Surrogate-model predictions for real and hypothetical materials (not calculations).

| crystal | theory | remark | gate threshold voltage shift [V] |
|---|---|---|---|
| amorphous SiO2/HfO2 with an oxide layer of 75% Ti and 25% B | ML-r²SCAN | a learned potential made the glass; this method failed a lab check; the HfO2 is largely crystalline | -0.097 |
| a-SiO$_{2}$/(La,Pm)O$_{x}$/a-HfO$_{2}$ (La:Pm = 50:50 in the interlayer) | ML-r²SCAN | a learned potential made the glass; this method failed a lab check; the HfO2 is largely crystalline | -0.608 |